Estimates for ideal, clean interfaces

[surrogate r2SCAN+rVV10] CaSO4 (010)/Y2Ti2O7 (100): work of separation = 1 J/m²
[surrogate r2SCAN+rVV10] AuSn (0001)/Rb2PtC2 (10-10) (remark: this method failed a lab check: work of separation): work of separation = 0.7 J/m²
[surrogate r2SCAN+rVV10] Ni (110)/Ta3Al2C (100): work of separation = 4.6 J/m²
[surrogate r2SCAN+rVV10] InTe (100)/V3S (110): work of separation = 1.7 J/m²
[surrogate r2SCAN+rVV10] NbRh3 (100)/Ru5Si3 (100): work of separation = 5.1 J/m²
[surrogate r2SCAN+rVV10] BaNbO3 (100)/TiAl (001): work of separation = 4.1 J/m²
[surrogate r2SCAN+rVV10] P4/mmm TiAl(110) on Pa-3 PdSb2(100): work of separation = 2.1 J/m²
[surrogate r2SCAN+rVV10] Bi2TeO5 (100)/K3OI (100): work of separation = 1 J/m²
[surrogate r2SCAN+rVV10] TaC (100)/CsBr (110) (remark: this method failed a lab check: work of separation): work of separation = 0.5 J/m²
[surrogate r2SCAN+rVV10] LaZn5 (0001)/Dy (0001): work of separation = 2.7 J/m²
[surrogate r2SCAN+rVV10] BaNb4O6 (001)/MoB (001): work of separation = 1.6 J/m²
[surrogate r2SCAN+rVV10] Pm-3m CoAl(110) on P42/mnm CrO2(110): work of separation = 2.5 J/m²
[surrogate r2SCAN+rVV10] CuAu (101)/TiSi2 (010) [Cmcm]: work of separation = 2.9 J/m²
[surrogate r2SCAN+rVV10] LiGa (111)/Na3P (0001) (remark: this method failed a lab check: work of separation): work of separation = 0.7 J/m²
[surrogate r2SCAN+rVV10] Ti9Se2 (010)/TbZn (110): work of separation = 2.4 J/m²
[surrogate r2SCAN+rVV10] P21/m MoTe2(001) on Cmcm TaB(010): work of separation = 2.2 J/m²
[surrogate r2SCAN+rVV10] SbI3 (01-12)/Ba2ZrO4 (110): work of separation = 0.6 J/m²
[surrogate r2SCAN+rVV10] Al (111) coating on Mo2N (001) (anti-anatase structure) (remark: this method has passed no lab check, and failed one on pairs that react): work of separation = 2.9 J/m²
[surrogate r2SCAN+rVV10] WSi2 (001)/V (111): work of separation = 5 J/m²
[surrogate r2SCAN+rVV10] Sn(100) on TiSi(110) (FeB structure) (remark: this method has passed no lab check, and failed one on pairs that react): work of separation = 1.6 J/m²
[surrogate r2SCAN+rVV10] P-31m Ta2N(11-2-1) on P-3m1 SrMg2N2(10-11) (remark: this method failed a lab check: work of separation): work of separation = 1.7 J/m²
[surrogate r2SCAN+rVV10] P-3m1 PtSe2(0001) on P63/mcm Zr5Si3(10-10): work of separation = 2.3 J/m²
[surrogate r2SCAN+rVV10] TaB2 (10-11)/TlF3 (010) (remark: this method failed a lab check: work of separation): work of separation = 2.5 J/m²
[surrogate r2SCAN+rVV10] P63/mmc Co(0001) on P63/mmc Pm(0001): work of separation = 3.5 J/m²
[surrogate r2SCAN+rVV10] LaRh (001)/FeP2 (101) (remark: this method failed a lab check: work of separation): work of separation = 2.8 J/m²
[surrogate r2SCAN+rVV10] HfRu (110)/Nb2B3 (010): work of separation = 4.5 J/m²
[surrogate r2SCAN+rVV10] P-4m2 InGaP2(112) [zincblende (110)] on Cc Cu2GeSe3(010): work of separation = 1.5 J/m²
[surrogate r2SCAN+rVV10] GaGeTe (0001)/TmN (100): work of separation = 0.4 J/m²
[surrogate r2SCAN+rVV10] Im-3m Na(111) on I41md TaP(101): work of separation = 1.7 J/m²
[surrogate r2SCAN+rVV10] SrHg (111)/CdAs2 (110) (remark: this method failed a lab check: work of separation): work of separation = 1.5 J/m²
[surrogate r2SCAN+rVV10] YMg (100)/HfTe2 (0001): work of separation = 1.6 J/m²
[surrogate r2SCAN+rVV10] Ta5Si3 (211)/Li (110): work of separation = 2.2 J/m²